{"formula": "orthorhombic Zr2Cu2Zn", "sg": "Immm, orthorhombic", "xc": "ML-r²SCAN", "reflectivity for light of wavelength 633 nm [%]": 60.9}
{"formula": "cubic LaRu2(111)/hexagonal Ti(0001) interface", "xc": "ML-r2SCAN+rVV10", "work function difference (LaRu2 minus Ti) [eV]": -1.95}
{"formula": "Pr2ZrS5", "sg": "Pnma", "xc": "ML-r²SCAN", "electron m* (∥ c) [mₑ]": 0.85}
{"formula": "orthorhombic MgAgF3(010) surface", "sg": "Pnma, orthorhombic", "xc": "ML-r²SCAN", "estimated band gap at the surface [eV]": 2.51}
{"formula": "KAl(CO3)(OH)2", "sg": "Imma", "xc": "ML-HSE", "electronic polarizability [Å³ per formula unit]": 8.0}
{"formula": "monoclinic InTeCl", "sg": "P21/c, monoclinic", "xc": "ML-r2SCAN+rVV10", "S-wave velocity V_S [km s⁻¹]": 1.38}
{"formula": "Sc16ZnCoAg2Pd2", "sg": "P4mm", "xc": "ML-r²SCAN", "transverse contraction ratio": 0.282}
{"formula": "monoclinic NaInI4", "sg": "P21/c, monoclinic", "xc": "ML-r2SCAN+rVV10", "ZPE [meV per atom]": 16.0}
{"formula": "orthorhombic Sr3LaH9", "sg": "Pmma, orthorhombic", "xc": "ML-r2SCAN shifted to the HSE06 gap", "direct absorption coefficient at 589 nm [per μm]": 0.0}
{"formula": "monoclinic La5Y11IrAu2", "sg": "C2/m, monoclinic", "xc": "ML-r²SCAN", "stiffness matrix element C44 [GPa]": 24.6}
{"formula": "orthorhombic RhGeTe", "sg": "Pbca, orthorhombic", "case": "fluorine at the tellurium position, at the defect's most favorable μ limit", "xc": "ML-r2SCAN with HSE06 band edges", "remark": "further charges may be stable", "formation energy at the VBM for charge state 0 [eV]": 2.09}
{"formula": "orthorhombic YNi2Si", "sg": "Pnma, orthorhombic", "case": "neutral yttrium vacancy, Y-rich growth conditions", "xc": "ML-r²SCAN", "E_f (unrelaxed) [eV]": 3.83}
{"formula": "cordylite-(Ce) NaBaCe2(CO3)4F", "xc": "ML-r2SCAN+U", "phonon contribution to the Helmholtz free energy (T = 298 K) [meV per atom]": 64}
{"formula": "rhombohedral ScGaN2", "sg": "R3m, rhombohedral", "xc": "ML-r²SCAN", "Debye temperature θ_D [K]": 562}
{"formula": "orthorhombic Nb4CuP4Au3", "sg": "Pnma, orthorhombic", "xc": "ML-r²SCAN", "remark": "probably metallic, and in good metals electrons carry most of the heat", "minimum lattice thermal conductivity [W/m·K]": 0.87}
{"formula": "GaNi3Bi3O8", "sg": "Fm-3m", "xc": "ML-r²SCAN", "magnon bandwidth W [meV]": 68}
{"formula": "monoclinic MgInGaS4", "sg": "P2/m, monoclinic", "xc": "ML-r²SCAN", "phonon contribution to the Helmholtz free energy (T = 1000 K) [meV per atom]": -338}
{"formula": "orthorhombic Ca3Ti3Al2Ni5", "sg": "Pca21, orthorhombic", "xc": "ML-r²SCAN", "lightness in the CIE L*a*b* color space": 77.7}
{"formula": "tetragonal Mg2GaPN4", "sg": "I-4, tetragonal", "xc": "ML-r²SCAN", "maximum effective transverse piezoelectric coefficient e_31,f [C/m2]": 1.15}
{"formula": "orthorhombic Pt2MnSi", "sg": "Pmmm, orthorhombic", "xc": "ML-r²SCAN", "product of electrical resistivity ρ and carrier mean free path λ [×10⁻¹⁶ Ω m²]": 16.3}
{"formula": "monoclinic Sc6CO2Pr2", "sg": "C2/m, monoclinic", "xc": "ML-r²SCAN", "absorptive part of the interband relative permittivity at 3 eV": 8.3}
{"formula": "monoclinic Nb2Ga2Mn", "sg": "C2/m, monoclinic", "xc": "ML-r²SCAN", "S-wave velocity V_S [km s⁻¹]": 3.19}
{"formula": "Ta7Fe12ClO32", "sg": "P-1", "xc": "ML-r2SCAN+U and HSE06", "index of refraction (n)": 2.18}
{"formula": "triclinic PdBi12Sn19O48", "sg": "P1, triclinic", "xc": "ML-r2SCANh", "estimated smallest direct gap [eV]": 1.92}
{"formula": "Hf3Al5", "sg": "I4/mmm", "xc": "ML-r²SCAN", "lowest plasma frequency ω_p [eV]": 3.25}
{"formula": "monoclinic Bi11Ru5SO31", "sg": "P21/m, monoclinic", "xc": "ML-r2SCAN shifted to the HSE06 gap", "theoretical maximum power conversion efficiency of a 0.5 μm thick solar cell from direct absorption [%]": 26.2}
{"formula": "orthorhombic La2PdZn", "sg": "Pmm2, orthorhombic", "xc": "ML-r²SCAN", "reflectivity for light of wavelength 650 nm [%]": 61.3}
{"formula": "tetragonal Ca2Pd3ZnGa4", "sg": "P-4m2, tetragonal", "xc": "ML-r²SCAN", "volume [A^3/atom]": 18.8}
{"formula": "monoclinic Ti2Ga2Si7WN16", "sg": "Cm, monoclinic", "xc": "ML-r²SCAN", "estimated smallest direct gap [eV]": 1.47}
{"formula": "orthorhombic Sc4InS2", "sg": "Cmcm, orthorhombic", "xc": "ML-r2SCAN+rVV10", "reflectivity for light of wavelength 633 nm [%]": 47.1}
{"formula": "amorphous Se-Ge-Sb (34 at.% Ge and 10 at.% Sb, balance Se)", "xc": "ML-r2SCAN+rVV10", "remark": "a learned potential made the glass", "mean nearest-neighbour bond distance [Å]": 2.488}
{"formula": "tetragonal Al4In2Bi3S12", "sg": "P4bm, tetragonal", "xc": "ML-r2SCAN+rVV10 and r2SCAN", "I_IR of the strongest band [km/mol]": 1791}